Estimates, from a fitted model

ML-estimated highest phonon frequency [cm-1]
SrGe6: 230
Sr0.4Ca0.6CuO2: 600
Sr5Ge3O11: 800
Sr2Mn2Bi2Se7: 190
K8CeSi6O18: 1000
Mg2SnSe4: 300
PrTi5O8: 670
NiGa1.95In0.05S4: 450
Hg0.93Cd0.07Se: 180
NaCr(CO3)2: 1500
NaH0.99Li0.01F2: 1700
Sr(AsF6)F: 720
Ta2S2O (space group R-3m, No. 166): 610
Al4GeS4: 470
DyRhO3: 640
CsSeNO: 1300
HgBrO3: 770
VZn2HO5: 2100
Ba3Li2GaO8: 750
Bi0.34Sn0.66 (space group Fd-3m, No. 227): 110
YRe2AuC (space group Cmcm, No. 63): 620
Sn(PbSe2)2: 170
Tm2O2Se0.98Ge0.02 (space group P-3m1): 460
ErCo2Sb2: 260